Machine-learning estimates, not calculations

We ran surrogate HSE06 hybrid DFT on the Te-Li pair (Te(O)–Li(Ti)) in rutile titanium(IV) oxide and found that its binding energy (positive if they attract) (Fermi level at mid-gap) is 0.56 eV.
We ran ML-predicted HSE06 hybrid DFT on Sr on W's site next to interstitial Cr in 2H-WSe2 in P63/mmc and found that its binding energy (positive if they attract) (Sr_W(-3) + Cr_i(+1) → Sr_W–Cr_i(-2)) is 1.97 eV.
When the vacancy-Cd pair (V(Ga)–Cd(Ga)) in beta-gallium sesquioxide in C2/m, No. 12 is calculated with surrogate HSE06 hybrid DFT, the binding energy (positive if they attract) (Cd_Ga(-1) + v_Ga(-2) → Cd_Ga–v_Ga(-3)) is -0.37 eV.
We ran surrogate HSE06 hybrid DFT on the C-Zn pair (Cᵢ–Zn(Si)) in β-trisilicon tetranitride and found that its binding energy (positive if they attract) (Zn_Si(-1) + C_i(+1) → Zn_Si–C_i(0)) is 2.95 eV.